Machine-learning estimates, not calculations

According to ML-predicted r2SCAN+rVV10, I-42d CdGeAs2(110) on Fm-3m CaSe(100) has a work of separation of 0.47 J/m².
At the ML-predicted r2SCAN+rVV10 level, the LaRu2 (100) [Fd-3m]/GaN (110) [F-43m] interface (remark: this method failed a lab check: work of separation) shows a work of separation of 2.53 J/m².
At the ML-predicted r2SCAN+rVV10 level, the YGe (010) [Cmcm]/PtIn2 (111) [Fm-3m] interface shows a work of separation of 1.85 J/m².
According to ML-predicted r2SCAN+rVV10, the TaNi2 (001) [I4/mmm]/BaZnF4 (010) [Cmc21] interface (remark: this method failed a lab check: work of separation) has a work of separation of 0.54 J/m².
At the ML-predicted r2SCAN+rVV10 level, the ScAl3 (100) [Pm-3m]/CuAl (10-1) [C2/m] interface shows a work of separation of 2.41 J/m².
At the ML-predicted r2SCAN+rVV10 level, the ThRh3 (110) [Pm-3m]/Ba2In2O5 (100) [Ima2] interface (remark: this method failed a lab check: work of separation) shows a work of separation of 3.77 J/m².
According to ML-predicted r2SCAN+rVV10, Pm-3n Nb3Pt(111) on Pmn21 Cu3PSe4(010) (remark: this method failed a lab check: work of separation) has a work of separation of 3.66 J/m².
According to ML-predicted r2SCAN+rVV10, the LaPd3 (111) [Pm-3m]/Pd (100) [Fm-3m] interface has a work of separation of 3.2 J/m².